Predictions of a model fitted to DFT for possibly hypothetical materials

We ran ML-r2SCAN on orthorhombic ZnY$_2$GeN$_4$ (space group P2$_1$2$_1$2) and found that its electronic permittivity by r2SCAN is 6.44. We ran ML-r2SCAN on orthorhombic Zr$_2$Mn$_2$Ag (space group Cmmm) and found that its plasma frequency is 3.25 eV. We ran ML-r2SCAN+rVV10 on a neutral Se vacancy in Ce3Te3Se2S (space group P3m1) (Se-rich) and found that its formation energy is 2.07 eV. We ran ML-r2SCAN+rVV10 on orthorhombic Ta$_{13}$Ir$_3$ (space group Amm2) and found that its bulk modulus is 247 GPa. We ran ML-r2SCAN with HSE06's shift on amorphous Si25Ag14Te61 (remark: a learned potential made the glass; this method failed a lab check) and found that its estimated Tauc gap is 0.65 eV. We ran ML-r2SCAN on monoclinic La$_2$RhZn (space group P2$_1$/m) and found that its bulk modulus is 56 GPa. When triclinic Mg$_{16}$Sn$_8$Al$_8$AsN$_{31}$ (space group P1) is calculated with ML-HSEsol, the estimated band gap is 3.03 eV. We ran ML-r2SCAN on trigonal SrRe$_2$O$_4$ (space group P$\bar{3}$m1) and found that its bulk modulus is 125 GPa. We ran ML-r2SCAN on amorphous Co46Ni36B18 (remark: a learned potential made the glass; the modulus is about 15% above a fully relaxed glass's) and found that its Young's modulus is 152 GPa. We ran ML-r2SCAN with HSE06 band edges on ScPd2Ga on c-BN(001) (remark: this method failed a lab check) and found that its electron barrier is 3.11 eV. We ran ML-r2SCAN+U and HSE06 on monoclinic Li$_8$CrSb$_7$As$_7$O$_{41}$ (space group P2$_1$/c) and found that its static dielectric constant is 11.7. We ran an ML model of a learned potential on Se-Si-Sb-Ga glass (15 at.% Si, 10 at.% Sb and 7 at.% Ga, balance Se) and found that its density is 4.04 g/cm³.